Machine-learning estimates, not calculations

Cmcm HfTe5(010) deposited on P-3m1 CaZn2P2(0001)
functional: ML-r2SCAN+rVV10
remark: this method failed a lab check: work of separation
ideal work of separation: 0.3 J/m²

I4/mmm Ba2ZrS4(001) on Ia-3 Pr2O3(100)
functional: ML-r2SCAN+rVV10
ideal work of separation: 0.9 J/m²

Pnma Nb2C(011) deposited on Pnma Sb2S3(100)
functional: ML-r2SCAN+rVV10
remark: this method failed a lab check: work of separation
ideal work of separation: 2.3 J/m²

P2_1/c Ca3WO6(001) deposited on I4/mmm Rb2HgO2(001)
functional: ML-r2SCAN+rVV10
ideal work of separation: 1 J/m²

Fm-3m Pd(111) deposited on Im-3m Fe(110)
functional: ML-r2SCAN+rVV10
ideal work of separation: 4.4 J/m²

Fd-3m HfW2(110) on C2/c BiVO4(010)
functional: ML-r2SCAN+rVV10
remark: this method failed a lab check: work of separation
ideal work of separation: 2.6 J/m²

Pnma SrH2(011) deposited on R-3m CuGaO2(01-12)
functional: ML-r2SCAN+rVV10
ideal work of separation: 1.1 J/m²

P6_3/mmc Ho(10-11) deposited on P6_3/mmc Tm(10-10)
functional: ML-r2SCAN+rVV10
ideal work of separation: 2.2 J/m²

Fm-3m Co2FeAl(100) on Fd-3m LaPt2(111)
functional: ML-r2SCAN+rVV10
ideal work of separation: 3.4 J/m²

Fm-3m VN(100) deposited on Fm-3m Ac(111)
functional: ML-r2SCAN+rVV10
ideal work of separation: 1.9 J/m²

film of Al(001) on tugarinovite-structured MoO2(010)
functional: ML-r2SCAN+rVV10
remark: this method has passed no lab check, and failed one on pairs that react
ideal work of separation: 2.6 J/m²

film of Pb(001) on FeSi-structured CoSi(110)
functional: ML-r2SCAN+rVV10
remark: this method has passed no lab check, and failed one on pairs that react
ideal work of separation: 1.3 J/m²

P21/m TaSe3(001) on R-3m NaTlO2(10-14)
functional: ML-r2SCAN+rVV10
remark: this method failed a lab check: work of separation
ideal work of separation: 0.3 J/m²

Pmmn RuB2(001) deposited on Fm-3m LaTe(100)
functional: ML-r2SCAN+rVV10
ideal work of separation: 2.9 J/m²

Amm2 BaTiO3(010) deposited on Fm-3m NaCl(100)
functional: ML-r2SCAN+rVV10
ideal work of separation: 0.5 J/m²

Fm-3m PrH2(111) deposited on P6_3/mmc CaIn2P2(0001)
functional: ML-r2SCAN+rVV10
remark: this method failed a lab check: work of separation
ideal work of separation: 1.9 J/m²

Cmcm BaPd(010) deposited on R-3m Sr3V2O8(0001)
functional: ML-r2SCAN+rVV10
remark: this method failed a lab check: work of separation
ideal work of separation: 0.9 J/m²

Cmcm MgTi2O5(001) deposited on Pnnm RuP2(010)
functional: ML-r2SCAN+rVV10
ideal work of separation: 0.9 J/m²

P6_3/mmc Mg(0001) deposited on Cmcm VB(010)
functional: ML-r2SCAN+rVV10
ideal work of separation: 2.7 J/m²

Cmcm Nb2B3(010) on P42/mnm MnF2(100)
functional: ML-r2SCAN+rVV10
remark: this method failed a lab check: work of separation
ideal work of separation: 1.8 J/m²

P6_3/mmc Sm(0001) deposited on P3_121 IrGe4(0001)
functional: ML-r2SCAN+rVV10
ideal work of separation: 3.3 J/m²

Pm-3m RuAl(110) deposited on Cmcm ZrSi(010)
functional: ML-r2SCAN+rVV10
ideal work of separation: 3.8 J/m²

Pnma IrSi(010) deposited on Im-3m Cr(111)
functional: ML-r2SCAN+rVV10
ideal work of separation: 4 J/m²

Pm-3m ScPd3(111) on P63/mmc Ti2InN(0001)
functional: ML-r2SCAN+rVV10
ideal work of separation: 4.3 J/m²

I4/mmm In(001) on Pbcn V2C(110)
functional: ML-r2SCAN+rVV10
ideal work of separation: 3.3 J/m²

Pm-3n Mo3Ga(110) deposited on P2_1/m HfTe3(001)
functional: ML-r2SCAN+rVV10
ideal work of separation: 2.3 J/m²

R-3c LaCuO3(10-14) deposited on I4/mmm TiGa3(112)
functional: ML-r2SCAN+rVV10
ideal work of separation: 3.1 J/m²

Fm-3m HfO2(110) on I41/a HfGeO4(103)
functional: ML-r2SCAN+rVV10
ideal work of separation: 2.2 J/m²

Fd-3m ZnAl2O4(110) deposited on P31c Ge3N4(10-10)
functional: ML-r2SCAN+rVV10
ideal work of separation: 2.9 J/m²

Fm-3m Pd(110) on R-3m RbYS2(0001)
functional: ML-r2SCAN+rVV10
remark: this method failed a lab check: work of separation
ideal work of separation: 0.4 J/m²

Pm-3m TbHg(100) on Fd-3m YNi2(100)
functional: ML-r2SCAN+rVV10
ideal work of separation: 3.3 J/m²

R-3m PdCoO2(0001) deposited on R-3m Bi2Te3(0001)
functional: ML-r2SCAN+rVV10
remark: this method failed a lab check: work of separation
ideal work of separation: 2.2 J/m²